* monoclinic Ba2 La1 Se4 Y1 (#10): ML-r2SCAN+rVV10 predicted band gap 0.00 eV
* V5Cr4Au (P4/mmm): ML-r²SCAN predicted band gap 0.00 eV
* Ca5Ge3F (I4/mcm): ML-PBEsol predicted band gap 0.00 eV
* rhombohedral Ag1 Ba3 C4 O12 (#155): ML-r²SCAN predicted band gap 0.00 eV
* LaPtBi2 (P4/nmm): ML-r2SCAN+rVV10 predicted band gap 0.00 eV
* Mg2ZnGa4 (I4/mmm): ML-PBEsol predicted band gap 0.00 eV
* orthorhombic Ge1 Nb4 Y1 (#51): ML-r²SCAN predicted band gap 0.00 eV
* trigonal Ca6 Cl1 F2 N3 (#164): ML-optB86b-vdW predicted band gap 2.15 eV